# Learned estimates of DFT results for possibly hypothetical materials

monoclinic InS in C2/m, monoclinic by ML-r2SCAN+rVV10 → specific heat at constant volume at 298 K 0.31 J g⁻¹ K⁻¹
monoclinic Nb$_{2}$MnO$_{6}$ in C2/m, monoclinic by ML-r2SCAN+U → specific heat at constant volume at 298 K 0.50 J g⁻¹ K⁻¹
trigonal Be$_{2}$CaN$_{2}$ in P$\bar{3}$m1, trigonal by ML-r2SCAN → specific heat at constant volume at 298 K 0.91 J g⁻¹ K⁻¹
monoclinic In$_{6}$V$_{9}$PrLa$_{2}$O$_{36}$ in C2, monoclinic by ML-r2SCAN → specific heat at constant volume at 298 K 0.47 J g⁻¹ K⁻¹
orthorhombic CoZrGe in Pnma, orthorhombic by ML-r2SCAN → specific heat at constant volume at 298 K 0.31 J g⁻¹ K⁻¹
hexagonal Bi$_{3}$Ca$_{5}$ in P6$_{3}$/mcm, hexagonal by ML-r2SCAN+rVV10 → specific heat at constant volume at 298 K 0.23 J g⁻¹ K⁻¹
PbInVF6 in P312 by ML-r2SCAN+U → specific heat at constant volume at 298 K 0.41 J g⁻¹ K⁻¹
hexagonal Al$_{11}$MgGdO$_{19}$ in P6$_{3}$mc, hexagonal by ML-r2SCAN → specific heat at constant volume at 298 K 0.66 J g⁻¹ K⁻¹
cubic NiRb$_{2}$F$_{6}$ in Fm$\bar{3}$m, cubic by ML-r2SCAN+U → specific heat at constant volume at 298 K 0.54 J g⁻¹ K⁻¹
orthorhombic TaAg$_{2}$RbS$_{4}$ in Ama2, orthorhombic by ML-r2SCAN+rVV10 → specific heat at constant volume at 298 K 0.30 J g⁻¹ K⁻¹
K2MoO2S2 in C2/c by ML-r2SCAN+rVV10 → specific heat at constant volume at 298 K 0.55 J g⁻¹ K⁻¹
tetragonal MoZrSr$_{2}$O$_{6}$ in I4/mmm, tetragonal by ML-r2SCAN+U → specific heat at constant volume at 298 K 0.44 J g⁻¹ K⁻¹
GeTi3O8 in P3221 by ML-r2SCAN → specific heat at constant volume at 298 K 0.64 J g⁻¹ K⁻¹
tetragonal Sc$_{2}$Ba$_{3}$S$_{6}$ in I4/mmm, tetragonal by ML-r2SCAN+rVV10 → specific heat at constant volume at 298 K 0.37 J g⁻¹ K⁻¹
trigonal Sr$_{2}$Si$_{4}$NiPd$_{3}$ in P3, trigonal by ML-r2SCAN → specific heat at constant volume at 298 K 0.35 J g⁻¹ K⁻¹
triclinic MoSr$_{16}$Si$_{7}$O$_{32}$ in P1, triclinic by ML-r2SCAN → specific heat at constant volume at 298 K 0.48 J g⁻¹ K⁻¹